tetragonal Ti5NbBi2 (I4/mmm, No. 139) / ML-r²SCAN / E_f: -0.13 eV atom⁻¹
Zr5Fe3 (P4/mmm), Zr migration by the vacancy mechanism, path: the easiest / ML-r²SCAN on a learned potential's paths / migration barrier: 0.61 eV
amorphous (HfO2)0.51(SrO)0.44(CaO)0.05 / ML-r²SCAN+rVV10 (remark: a learned potential made the glass) / density: 6.76 g/cm^3
tetragonal La4GeTe3 (100) surface (I4/mmm, No. 139) / an ML model of the study of adsorption in HSE06+D4 (starting from r²SCAN+rVV10's structures) / energy change on hydrogen adsorption using the HSE06 hybrid functional with Grimme's D4 dispersion: -0.06 eV
amorphous B0.4Si0.41Zr0.19O0.755N0.697 / ML-r²SCAN (remark: a learned potential made the glass) / dielectric constant κ (static): 8.3
TbFe4Ge2 (P42/mnm) / ML-r²SCAN / E_f: -0.28 eV atom⁻¹
1T-TaSe2 contact to ML zirconium diselenide / ML-r²SCAN+rVV10 / unrelaxed work of separation W_sep: 0.27 J m-2
monoclinic Ba3Pa2Se8 (P2, No. 3) / ML-r²SCAN+rVV10 / valence-band hole effective mass: 1.03 m_e